Surrogate-model predictions

crystal  functional  remark  result
cubic ScAs(100) covered by tetragonal NbPd₃(001)  surrogate r²SCAN+rVV10  -  work per unit area to separate the interface into two free surfaces 2.95 J m-2
Fd-3m ZnAl2O4(110) on R32 Ga7Te10(01-12)  surrogate r²SCAN+rVV10  -  work per unit area to separate the interface into two free surfaces 0.9 J m-2
β-Mg₂Si(110) covered by orthorhombic Sr₂Nb₂O₇(010)  surrogate r²SCAN+rVV10  -  work per unit area to separate the interface into two free surfaces 0.72 J m-2
Fm-3m Ag(100) on Ia-3 In2O3(100)  surrogate r²SCAN+rVV10  this method failed a lab check: work of separation  work per unit area to separate the interface into two free surfaces 1.21 J m-2
trigonal Ac₂O₃(0001) covered by hexagonal K₃Bi(0001)  surrogate r²SCAN+rVV10  -  work per unit area to separate the interface into two free surfaces 0.31 J m-2
monoclinic AlNbO₄(110) covered by rhombohedral Sb₂Te₂Se(0001)  surrogate r²SCAN+rVV10  -  work per unit area to separate the interface into two free surfaces 0.34 J m-2
Cmce Ga(100) on R-3m Sr2NI(11-20)  surrogate r²SCAN+rVV10  this method failed a lab check: work of separation  work per unit area to separate the interface into two free surfaces 1.13 J m-2
tetragonal TaAs(103) covered by tetragonal Zr₃Te(110)  surrogate r²SCAN+rVV10  -  work per unit area to separate the interface into two free surfaces 3.52 J m-2
YF₃(001)/Be(0001) interface  surrogate r²SCAN+rVV10  this method failed a lab check: a work of adhesion's change between two substrates  reversible work per unit area to separate the interface into two free surfaces 0.53 J m-2
hexagonal TaB₂(101̄2) covered by cubic YMg(100)  surrogate r²SCAN+rVV10  -  work per unit area to separate the interface into two free surfaces 3.45 J m-2
P63/mmc Tc(10-10) on Cmcm ScGe(111)  surrogate r²SCAN+rVV10  -  work per unit area to separate the interface into two free surfaces 3.37 J m-2
face-centered cubic Ni(100) covered by cubic Ba₃SnO(100)  surrogate r²SCAN+rVV10  -  work per unit area to separate the interface into two free surfaces 2.32 J m-2
Pmmn Cu3Al(021) on Pnma LaAsTe(100)  surrogate r²SCAN+rVV10  this method failed a lab check: work of separation  work per unit area to separate the interface into two free surfaces 1.47 J m-2
I4/mmm MoSi2(001) on R-3c IrF3(10-14)  surrogate r²SCAN+rVV10  this method failed a lab check: work of separation  work per unit area to separate the interface into two free surfaces 3.32 J m-2
zircon-type HfSiO₄(101) covered by tetragonal FePt(100)  surrogate r²SCAN+rVV10  this method failed a lab check: work of separation  work per unit area to separate the interface into two free surfaces 1.7 J m-2
hexagonal Zr(101̄0) covered by hexagonal LaCu₂(0001)  surrogate r²SCAN+rVV10  -  work per unit area to separate the interface into two free surfaces 3.32 J m-2
I4/mcm TiSb2(110) on P3121 GeO2(10-10)  surrogate r²SCAN+rVV10  this method failed a lab check: work of separation  work per unit area to separate the interface into two free surfaces 2.81 J m-2
antifluorite Na₂O(110) covered by hexagonal CuScO₂(112̄2)  surrogate r²SCAN+rVV10  -  work per unit area to separate the interface into two free surfaces 1.59 J m-2
rhombohedral Ni₃Se₂(112̄0) covered by bcc Mo(100)  surrogate r²SCAN+rVV10  -  work per unit area to separate the interface into two free surfaces 4.41 J m-2
cubic CoAl(110) covered by cubic ScPd₃(110)  surrogate r²SCAN+rVV10  -  work per unit area to separate the interface into two free surfaces 3.95 J m-2
tetragonal SnO₂(100) covered by orthorhombic Ca₂SnO₄(010)  surrogate r²SCAN+rVV10  -  work per unit area to separate the interface into two free surfaces 1.08 J m-2
monoclinic ZnV₂O₆(101̄) covered by rocksaline MgMoN₂(0001)  surrogate r²SCAN+rVV10  -  work per unit area to separate the interface into two free surfaces 2.36 J m-2
Pm-3m TiTc(111) on Fm-3m NiSi2(111)  surrogate r²SCAN+rVV10  -  work per unit area to separate the interface into two free surfaces 4.68 J m-2
tetragonal TaTe₄(100) covered by orthorhombic V₃B₄(001)  surrogate r²SCAN+rVV10  -  work per unit area to separate the interface into two free surfaces 2.23 J m-2